Surrogate-model predictions

Compound & Space group & Case & Method & Result \\
\hline
4H-SiC & - & Ga substituting for Si paired with a Co atom at an interstitial site & ML-HSE06 & binding energy with pair and constituents neutral 3.05 eV \\
wurtzite GaN & - & single O atom replacing N directly beside Zr substituting for Ga & ML-estimated HSE06 & equilibrium binding energy at mid-gap -0.49 eV \\
monoclinic HfO2 & P21/c & nearest-neighbour configuration of one N atom in an interstitial position and an interstitial Cu atom & ML-estimated HSE06 & binding energy for all-neutral constituents 3.28 eV \\